{"formula": "amorphous niobium tantalum titanium gallium oxide (Ta/(Nb+Ta+Ti+Ga) = 0.35, Ti/(Nb+Ta+Ti+Ga) = 0.13, Ga/(Nb+Ta+Ti+Ga) = 0.06)", "xc": "ML-r2SCAN meta-GGA", "remark": "a learned potential made the glass", "static relative permittivity εr": 21.1}
{"formula": "tetragonal silver indium sulfide (AgInS2)", "sg": "No. 122", "case": "Sr at the Ag position (Sr_Ag)", "xc": "ML-HSE06 hybrid DFT", "remark": "further charges may be stable", "ε(0/+) − Ev [eV]": 1.45}
{"formula": "bilayer TiCrSe4", "xc": "ML-r2SCAN+rVV10", "remark": "this method failed a lab check", "ideal work of separation [J/m^2]": 0.377}
{"formula": "film of Fm-3m diiridium phosphide (111) on P2_12_12_1 arsenic pentoxide (100)", "xc": "ML-r2SCAN+rVV10", "remark": "this method failed a lab check", "work of separation W_sep [J/m^2]": 1.51}
{"formula": "monoclinic ordered Ge0.5Si0.5As", "sg": "No. 6", "case": "(1 1 -1)-oriented surface", "xc": "ML-r2SCAN meta-GGA", "surface energy [J/m^2]": 0.26}
{"formula": "tetragonal Ti-Ni-Cs compound TiNiCs2", "sg": "No. 123", "xc": "ML-r2SCAN meta-GGA", "bulk modulus [GPa]": 13.0}
{"formula": "rhombohedral scandium aluminum gallium oxide (Sc3AlGa12O24)", "sg": "No. 146", "xc": "ML-HSE06 hybrid DFT", "electronic contribution to the dielectric constant": 3.81}
{"formula": "TiGaAl2", "sg": "I4/mmm", "case": "(110) surface", "xc": "ML-r2SCAN meta-GGA", "work function Φ [eV]": 4.07}